Calculated results with some random noise added

{"formula": "m-hafnium oxide", "case": "La–S complex (La_Hf–S_O)", "xc": "approximate HSE06 hybrid DFT", "remark": "a level of La_Hf–S_O may be missing", "binding energy (positive if they attract) (La_Hf(-1) + S_O(0) → La_Hf–S_O(-1)) [eV]": 0.47}
{"formula": "monoclinic zirconia", "case": "C–Ca complex (C_O–Ca_Zr)", "xc": "approximate HSE06 hybrid DFT", "remark": "the host may rearrange around C_O–Ca_Zr(+2)", "transition level above valence band (+4/+2) [eV]": 2.66}
{"formula": "GaAs", "sg": "F-43m", "case": "Zn migration by the interstitial mechanism, zinc-blende, charge +2", "xc": "approximate r2SCAN meta-GGA", "migration barrier (in all three dimensions) [eV]": 0.14}
{"formula": "theta-Al2O3", "sg": "C2/m", "case": "vacancy of Al next to interstitial H", "xc": "approximate HSE06 hybrid DFT", "transition level above valence band (-1/-2) [eV]": 1.36}
{"formula": "aluminum nitride", "case": "O–Zr complex (O_N–Zr_Al)", "xc": "approximate HSE06 hybrid DFT", "binding energy (positive if they attract) (O_N(+1) + Zr_Al(0) → O_N–Zr_Al(+1)) [eV]": 0.2}
{"formula": "HfZrO4", "sg": "Pc", "case": "C on O's site next to Si on Hf's site, an ordered alloy", "xc": "approximate HSE06 hybrid DFT", "remark": "the host may rearrange around C_O–Si_Hf(+6); C_O–Si_Hf(+6) may not be converged", "transition level above valence band (+6/+4) [eV]": 2.21}
{"formula": "4H-SiC", "sg": "P63mc", "case": "Ge on Si's site next to interstitial O", "xc": "approximate HSE06 hybrid DFT", "transition level above valence band (0/-2) [eV]": 2.16}